Properties predicted by machine learning:

When the In0.8125Ga0.1875As0.8125Sb0.1875/GaSb0.9375As0.0625 heterojunction (substrate: GaSb(110)) is calculated with ML-HSE06 + spin-orbit coupling (remark: this method failed a lab check), the barrier height for holes going from the first layer to the second layer is -0.40 eV. When Se migration by the interstitial mechanism in SnZn7Se8 (F-43m) (path: the easiest) is calculated with ML-r2SCAN on a learned potential's paths, the diffusion barrier is 0.46 eV. We ran ML-DFT-r2SCAN on trigonal Mg3ScN3 (P3_1) and found that its mh* is 2.14 m₀. When rhombohedral LaMgPdAg (R3m) is calculated with ML-DFT-r2SCAN, the formation enthalpy is -0.51 eV/atom.